Learned estimates of DFT results for known or invented materials:

- Zn0.25Mg0.75Se/In0.3125Al0.6875As0.8125Sb0.1875 on GaSb(001): ML-HSE06 + spin-orbit coupling (remark: this method failed a lab check) hole barrier from the first layer into the second layer -1.5 eV
- junction between KNbO3 and KxNa1−xSbO3 (x = 0.5), strained to KTaO3 (001): an ML model of a dielectric-dependent hybrid + spin-orbit coupling (remark: this method failed a lab check) hole barrier from the first layer into the second layer 0.4 eV
- tetragonal YSi2 (001) on antifluorite Na2Te (111): ML-r²SCAN+rVV10 (remark: this method failed a lab check) work of separation 0.4 J/m²
- SrMg2V2O8 [I4_1/acd]: ML-DFT (r2SCAN) formation enthalpy -3.0 eV atom⁻¹
- amorphous (Al2O3)0.66(Ta2O5)0.29(La2O3)0.05: ML-r²SCAN with HSE06's shift (remark: a learned potential made the glass; this method failed a lab check) predicted E_Tauc 5.1 eV
- GaN/a-Ga0.8Ti0.2O1.16N0.29 interface: ML-r²SCAN with hybrid band edges (remark: a learned potential made the glass; this method failed a lab check) conduction band offset (insulator relative to the semiconductor) 0.7 eV
- Y6GaPt2O16 [I4_1md]: ML-r²SCAN+U plasma energy 0.6 eV
- a-Hf0.72Ta0.19Al0.09O2.05: ML-DFT (r2SCAN) (remark: a learned potential made the glass) total dielectric constant (electronic + ionic) 18
- BaAc2O4 [Cmcm]: ML-HSE06 with spin-orbit coupling where it matters, over all directions average electron effective mass 0.6 m_0
- K3Sr2BiO6 [C2/m], (100) surface, from the bulk band edges: ML-hybrid DFT (HSE06) IP 4.5 eV
- amorphous Sn64Nb19Bi17 oxide: ML-r²SCAN with HSE06's shift (remark: a learned potential made the glass; this method failed a lab check) predicted E_Tauc 3.4 eV
- Ti4NiIr3 [Pmmm]: ML-DFT (r2SCAN) plasma energy 4.5 eV
- Ba4Co3AuO12 [R-3m]: ML-DFT (r2SCAN) high-frequency dielectric constant 7.6
- LiBa2AcTe4 [P2/m]: ML-hybrid DFT (HSE06) predicted band gap Eg 1.8 eV
- junction between SrxPb1−xTiO3 (x = 0.5) and NaNbO3, strained to Sr0.5Pb0.5Zr0.25Ti0.75O3 (001): an ML model of a dielectric-dependent hybrid + spin-orbit coupling (remark: this method failed a lab check) electron barrier from the first layer into the second layer -0.3 eV
- amorphous Al0.46La0.39Y0.08Hf0.07O0.784N0.501: ML-DFT (r2SCAN) (remark: a learned potential made the glass) total dielectric constant (electronic + ionic) 19